## Ag1 Al1 S2 [I-42d, #122], N on the S site (NS)
ML-r2SCAN with HSE06 band edges results
remark: further charges may be stable
transition level above valence band (0/-1): 0.9 eV

## CaSc2TiSe6 [R3], Ga on Sc's site
ML-r2SCAN with HSE06 band edges results
remark: further charges may be stable
transition level above valence band (0/-1): 1.4 eV

## Al1 Co1 Li1 Nb1 [F-43m, #216], Si on the Al site (SiAl)
ML-HSE06 results
remark: further charges may be stable
transition level above valence band (0/-1): 1.2 eV

## Ag1 P15 [P-1, #2], N on the P site (NP)
ML-r2SCAN+rVV10 with HSE06 band edges results
remark: further charges may be stable
transition level above valence band (0/-1): 1.5 eV

## In1 P1 [P6₃mc, #186], Se on the P site (SeP)
ML-r2SCAN+rVV10 with HSE06 band edges results
remark: further charges may be stable
transition level above valence band (0/-1): 1.7 eV

## Ba3Y4O9 [P6322], interstitial Ba
ML-HSE06 results
remark: further charges may be stable
transition level above valence band (0/-1): 4.5 eV

## CaNb2O6 [Fm-3m], O vacancy
ML-HSE06 results
remark: further charges may be stable
transition level above valence band (0/-1): 3.0 eV

## Mg2Be3F10 [P2/m], interstitial F
ML-r2SCAN with HSE06 band edges results
remark: further charges may be stable
transition level above valence band (0/-1): 3.1 eV

## Bi2 O9 Sr1 Ta2 [Cmc2₁, #36], vanadium on the Ta site
ML-HSE06 results
remark: further charges may be stable
transition level above valence band (0/-1): 2.1 eV

## Bi4 Ge3 O12 [I-43d, #220], N on the O site (NO)
ML-r2SCAN with HSE06 band edges results
remark: further charges may be stable
transition level above valence band (0/-1): 1.7 eV

## As1 Ga1 Ge2 [Pmn2₁, #31], Ga-on-Ge antisite (GaGe)
ML-DD-RSH-CAM results
remark: further charges may be stable
transition level above valence band (0/-1): 0.0 eV

## AlInSnO5 [I4/mmm], Mg on Al's site
ML-HSE06 results
remark: further charges may be stable
transition level above valence band (0/-1): 0.8 eV

## α-AlAsO₄, C on the O site (CO)
ML-HSE06 results
remark: further charges may be stable
transition level above valence band (0/-1): 4.9 eV

## Cu3 In1 Se9 Sr3 Te3 Ti3 [Cmcm, #63], Ti-on-Cu antisite (TiCu)
ML-r2SCAN+rVV10 with HSE06 band edges results
remark: further charges may be stable
transition level above valence band (0/-1): 0.9 eV

## InBS3 [Cc], S vacancy
ML-DD-RSH-CAM results
remark: further charges may be stable
transition level above valence band (0/-1): 2.9 eV

## In2 P4 Sr3 [Pnnm, #58], Tb on the Sr site (TbSr)
ML-r2SCAN+rVV10 with HSE06 band edges results
remark: further charges may be stable; 4f levels left out
transition level above valence band (0/-1): 1.5 eV

## Mg1 O5 Sn2 [Cmcm, #63], Ni on the O site (NiO)
ML-HSE06 results
remark: further charges may be stable
transition level above valence band (0/-1): 3.5 eV

## N2 Si1 Sr1 [P2₁/c, #14], Li on the Sr site (LiSr)
ML-DD-RSH-CAM results
remark: further charges may be stable
transition level above valence band (0/-1): 0.7 eV

## CaZr2TeO8 [Cmmm], N on O's site
ML-DD-RSH-CAM results
remark: further charges may be stable
transition level above valence band (0/-1): 3.6 eV

## Cs7 K1 Po14 Sc8 Se2 [P-1, #2], missing Po atom (VPo)
ML-r2SCAN+rVV10 with HSE06 band edges results
remark: further charges may be stable
transition level above valence band (0/-1): 1.6 eV

## Au4 Ca9 Fe9 O14 [R-3m, #166], missing Ca atom (VCa)
ML-HSE06 results
remark: further charges may be stable
transition level above valence band (0/-1): 0.2 eV

## O1 S1 Si1 [C2/m, #12], Fe on the Si site (FeSi)
ML-r2SCAN+rVV10 with HSE06 band edges results
remark: further charges may be stable
transition level above valence band (0/-1): 1.6 eV

## Ga1 Rb1 Se2 [P-43m, #215], missing Rb atom (VRb)
ML-r2SCAN with HSE06 band edges results
remark: further charges may be stable
transition level above valence band (0/-1): 0.5 eV

## Mg1 O2 Zn1 [Pmc2₁, #26], Li on the Mg site (LiMg)
ML-r2SCAN with HSE06 band edges results
remark: further charges may be stable
transition level above valence band (0/-1): 1.2 eV

## ZrMo2O8 [C2/m], In on Zr's site
ML-r2SCAN+rVV10 with HSE06 band edges results
remark: further charges may be stable
transition level above valence band (0/-1): 1.0 eV

## Ag1 Cu1 Ge1 Te4 Zn1 [I-4, #82], Cu-on-Zn antisite (CuZn)
ML-HSE06 results
remark: further charges may be stable
transition level above valence band (0/-1): 0.0 eV

## In2 Se4 Sr1 [Fddd, #70], Sr-on-In antisite (SrIn)
ML-r2SCAN+rVV10 with HSE06 band edges results
remark: further charges may be stable
transition level above valence band (0/-1): 0.8 eV

## Ba2 Rb3 S12 Te3 Ti3 V3 [Pc, #7], Mg on the Ti site (Mg_{Ti})
ML-r2SCAN with HSE06 band edges results
remark: further charges may be stable
transition level above valence band (0/-1): 0.5 eV

## O2 Pd1 Sr1 [Cmcm, #63], missing O atom (VO)
ML-DD-RSH-CAM results
remark: further charges may be stable
transition level above valence band (0/-1): 2.6 eV

## Hf1 O2 [Pnma, #62], C on the O site (CO)
ML-r2SCAN with HSE06 band edges results
remark: further charges may be stable
transition level above valence band (0/-1): 2.9 eV

## Cd1 Cu2 S2 Se2 Si1 [C2, #5], Nb on the Si site (NbSi)
ML-HSE06 results
remark: further charges may be stable
transition level above valence band (0/-1): 1.7 eV

## Mn1 O40 Sn3 Ti16 [P1, #1], missing O atom (VO)
ML-r2SCAN with HSE06 band edges results
remark: further charges may be stable
transition level above valence band (0/-1): 2.8 eV